Learned estimates of DFT results for known or invented materials (not first-principles results)

With ML-r2SCAN+rVV10, we obtain for a two-layer ZrS slab (remark: this method failed a lab check) a separation energy per unit area of 0.48 J/m2.

Calculations on glassy Al0.39Si0.37Y0.24O0.773N0.608 with ML-r2SCAN with HSE06's shift (remark: a learned potential made the glass; this method failed a lab check) yield an estimated Tauc-plot optical bandgap of 4.6 eV.

Calculations on the tantalum beryllium gallium silicide Ta3Be2Ga2Si2 in No. 6 with ML-DFT-r2SCAN yield a modulus of rigidity (G) of 114 GPa.

Calculations on LiFe2SeF12 in R3m with ML-DFT-HSE06 yield an electronic dielectric constant of 2.4.

With ML-r2SCAN+rVV10 with HSE06 band edges, we obtain for Zr on La's site in La3CuSiO7 in Cmmm (remark: further charges may be stable) a charge-state transition level (+1/0) referenced to the VBM of 2.9 eV.

With ML-DFT-r2SCAN, we obtain for Ba-doped Al at 550 K a grain boundary segregation free energy of -2.2 eV.

With ML-DFT-r2SCAN, we obtain for Sc2SiSe in P63/mmc a bulk resistivity at room temperature of 30 μΩ-cm.

Calculations on the thallium indium gallium telluride Tl4In2Ga4Te11 in No. 143 with ML-r2SCAN+rVV10 yield a hole mass of 0.7 mₑ.

Calculations on hafnium(IV) carbide in No. 225 with ML-DFT-r2SCAN yield a bulk resistivity at room temperature of 14 μΩ-cm.

With ML-DFT-r2SCAN, we obtain for glassy W0.72B0.28O1.344N0.824 (remark: a learned potential made the glass) a static dielectric constant of 14.

With ML-DFT-r2SCAN, we obtain for the Gd4Cr4SiO20(101) surface in No. 88 a surface energy σ of 0.7 J/m2.

With ML-DFT-r2SCAN, we obtain for intermetallic Ta3GaPt8Rh12 in No. 164 a modulus of rigidity (G) of 114 GPa.

Calculations on CuNi17GeB in No. 166 with ML-DFT-r2SCAN yield a plasma frequency of 3.6 eV.

Calculations on VPt2 on CdSe(0001) with ML-DFT-r2SCAN yield an interfacial energy of 1.2 J/m2.

With ML-r2SCAN+rVV10, we obtain for amorphous Ta43P40Hf9Nb8 oxide (remark: a learned potential made the glass) a modulus of elasticity of 73 GPa.

Calculations on the barium vanadium fluoride BaVF6 in No. 12 with ML-r2SCAN+U yield an estimated band gap of 1.3 eV.

With ML-BEEF-vdW, on RPBE's structures, we obtain for a (021) slab of lithium germanide LiGe2 in No. 63 an adsorption energy ΔE_O calculated with the BEEF-vdW functional of -0.6 eV.

With ML-DFT-r2SCAN, we obtain for the intermetallic MgFeIr2(110) surface in No. 17 a surface energy σ of 2.1 J/m2.

Calculations on Zn2Ge in I4/mmm with ML-DFT-r2SCAN yield an estimated band gap of 0.0 eV.

Calculations on the barium nickel aluminum silicide BaNiAlSi2 in No. 166 with ML-DFT-r2SCAN yield a plasma frequency of 3.8 eV.

Calculations on 1L-MoTe2/In(101) with ML-r2SCAN+rVV10 yield a rigid work of separation of 0.4 J/m2.

Calculations on the nickel rhodium antimonide Ni3Rh6Sb in No. 8 with ML-DFT-r2SCAN yield an estimated band gap of 0.0 eV.

With ML-HSE06 + spin-orbit coupling, we obtain for the junction between ZnSe and HgMgSe (Hg content 31.25%), strained to InP (001) (remark: this method failed a lab check) a VBO (ZnSe relative to Hg0.3125Mg0.6875Se) of 0.3 eV.

With ML-DFT-HSE06, we obtain for Er6Nb3Te4S6 in No. 176 (remark: 4f levels left out) an estimated band gap of 0.0 eV.

Calculations on AlZn5Ni7Ag40Au15 in No. 194 with ML-DFT-r2SCAN yield a plasma frequency of 4.7 eV.

Calculations on the junction between InAlAs (In content 18.75%) and Hg0.625Zn0.1875Mg0.1875S, strained to In0.125Ga0.875As (001) with ML-HSE06 + spin-orbit coupling (remark: this method failed a lab check) yield a CBO (Hg0.625Zn0.1875Mg0.1875S relative to In0.1875Al0.8125As) of -1.2 eV.

With ML-DFT-r2SCAN, we obtain for SrCuVO4F in No. 15 a ΔHf of -2.6 eV atom⁻¹.

With ML-HSE06 + spin-orbit coupling, we obtain for the junction between In0.625Al0.375As0.75Sb0.25 and InGaSb (In content 50%), strained to CdSe0.375Te0.625 (110) (remark: this method failed a lab check) a VBO (In0.625Al0.375As0.75Sb0.25 relative to In0.5Ga0.5Sb) of -0.4 eV.

With ML-DFT-r2SCAN, we obtain for MnAl5F18 in P-1 a hole mass of 21 mₑ.

With ML-RPBE, we obtain for the intermetallic LaY2Bi2(211) surface in No. 127 an E_ads(O) from RPBE of -3.3 eV.

Calculations on La0.7Ba0.3O1.16N0.13 on top of GaN with ML-r2SCAN with hybrid band edges (remark: a learned potential made the glass; this method failed a lab check) yield a CBO (La0.7Ba0.3O1.16N0.13 minus GaN) of 0.8 eV.

Calculations on Ni(111) on CaF2(110) (fluorite structure) with ML-r2SCAN+rVV10 with HSE06 band edges yield a barrier height ΦBn of 4.4 eV.